I41/a SrMoO4(001) on Cmcm NbB(010), fit 2 by ML-r²SCAN+rVV10 (remark: this method failed a lab check) -> work of separation W$_{sep}$ 2.44 J m-2
Ta$_{2}$B(101)/Sb(0001) interface by ML-r²SCAN+rVV10 (remark: this method failed a lab check) -> work of separation W$_{sep}$ 2.38 J m-2
Rh$_{2}$P(111)/GaP(110) interface by ML-r²SCAN+rVV10 (remark: this method failed a lab check) -> work of separation W$_{sep}$ 1.86 J m-2
P63/mmc Ti(0001) on P3121 AlPO4(10-10) by ML-r²SCAN+rVV10 (remark: this method failed a lab check) -> work of separation W$_{sep}$ 1.82 J m-2
Fm-3m Cs2TeBr6(111) on P-3m1 Pr2O2S(0001) by ML-r²SCAN+rVV10 (remark: this method failed a lab check) -> work of separation W$_{sep}$ 0.28 J m-2
P41212 MgAs4(100) on Pnma CaH2(001) by ML-r²SCAN+rVV10 (remark: this method failed a lab check) -> work of separation W$_{sep}$ 0.72 J m-2
I4/mmm Gd2BiO2(001) on P213 ZrOS(100) by ML-r²SCAN+rVV10 (remark: this method failed a lab check) -> work of separation W$_{sep}$ 2.40 J m-2
P-3m1 Sb2Te(0001) on P63/mmc Re(0001) by ML-r²SCAN+rVV10 (remark: this method failed a lab check) -> work of separation W$_{sep}$ 1.80 J m-2
Ti(0001)/cubic La$_{2}$O$_{3}$(110) interface by ML-r²SCAN+rVV10 (remark: this method failed a lab check) -> work of separation W$_{sep}$ 1.95 J m-2
PrScO$_{3}$(100)/Ga$_{2}$AsP(100) [zincblende (110)] interface by ML-r²SCAN+rVV10 (remark: this method failed a lab check) -> work of separation W$_{sep}$ 1.51 J m-2
Nb$_{3}$Au(100)/Bi$_{2}$OS$_{2}$(001) interface, coincidence cell 2 by ML-r²SCAN+rVV10 (remark: this method failed a lab check) -> work of separation W$_{sep}$ 2.60 J m-2
Fm-3m Co2MnGa(110) on Fm-3m Rb2O(110) by ML-r²SCAN+rVV10 (remark: this method failed a lab check) -> work of separation W$_{sep}$ 1.09 J m-2